Surrogate-model predictions

hexagonal V₂AlC (0001) deposited on fcc Co (100) | ML-predicted r²SCAN+rVV10 | work of separation: 5.66 J/m²
Pt₃Sn (111) deposited on ZrO₂ (001) (tetragonal zirconia structure) | ML-predicted r²SCAN+rVV10 (remark: this method failed a lab check: a work of adhesion's change between two substrates) | work of separation: 0.9 J/m²
η′-Cu₆Sn₅ (110) deposited on fcc Ni (111) | ML-predicted r²SCAN+rVV10 | work of separation: 2.95 J/m²
monoclinic Pt₃Si (110) deposited on β-Ta₂N (101̄0) | ML-predicted r²SCAN+rVV10 | work of separation: 4.14 J/m²
Im-3m W(111) on Fm-3m Co2FeSi(111) | ML-predicted r²SCAN+rVV10 | work of separation: 6.4 J/m²
Pt (001) deposited on LaB₆ (111) (calcium hexaboride structure) | ML-predicted r²SCAN+rVV10 (remark: this method has passed no lab check, and failed one on pairs that react) | work of separation: 3.24 J/m²
Pm-3m Sr3BiN(110) on R3c BiAlO3(11-20) | ML-predicted r²SCAN+rVV10 | work of separation: 1.65 J/m²
W(110) on N-ended Ti3AlN(111) (antiperovskite structure) | ML-predicted r²SCAN+rVV10 (remark: this method has passed no lab check, and failed one on pairs that react) | work of separation: 4.79 J/m²
monoclinic SrGa₄O₇ (100) deposited on orthorhombic BeSiN₂ (100) | ML-predicted r²SCAN+rVV10 | work of separation: 2.95 J/m²
bcc W (110) deposited on rhombohedral RbYS₂ (0001) | ML-predicted r²SCAN+rVV10 (remark: this method failed a lab check: work of separation) | work of separation: 0.28 J/m²
trigonal BeF₂ (101̄1) deposited on wurtz-stannite AgCd₂GaS₄ (100) | ML-predicted r²SCAN+rVV10 | work of separation: 0.59 J/m²
α-CdP₂ (010) deposited on cubic Li₂Te (110) | ML-predicted r²SCAN+rVV10 | work of separation: 0.47 J/m²
L21 Co₂MnAl (111) deposited on hexagonal NbSe₂ (0001) | ML-predicted r²SCAN+rVV10 | work of separation: 2.21 J/m²
hexagonal AlN (101̄0) deposited on wurtzite-stannite Cu₂MgSiSe₄ (010) | ML-predicted r²SCAN+rVV10 | work of separation: 0.99 J/m²
cubic Cu₃NbS₄ (110) deposited on cubic Cs₂PbCl₆ (110) | ML-predicted r²SCAN+rVV10 | work of separation: 0.68 J/m²
tetragonal MgSiAs₂ (001) deposited on cubic Mg₃NF₃ (100) | ML-predicted r²SCAN+rVV10 | work of separation: 0.96 J/m²